Estimated by a model fitted to DFT

A defect pair of C-site Ge and C-site La in zinc-blende SiC was studied in estimated HSE, where its binding energy (positive if they attract) (Ge_C(0) + La_C(+3) → Ge_C–La_C(+3)) equals 0.5 eV.
Ti on Al's site next to W on Al's site in wurtzite AlN (P63mc) was studied in surrogate HSE, where its binding energy (positive if they attract) (Ti_Al(0) + W_Al(+1) → Ti_Al–W_Al(+1)) equals 0.39 eV.
A defect pair of Hf-site Si and interstitial N in polar orthorhombic HfO2 (Pca21, #29) was studied in estimated HSE (remark: shallow levels aren't counted), where its transition level above valence band (+3/+2) equals 1.83 eV.
A defect pair of an O vacancy defect and interstitial Li in baddeleyite (ZrO2) was studied in ML-HSE (remark: shallow levels aren't counted), where its transition level above valence band (+3/+1) equals 3.45 eV.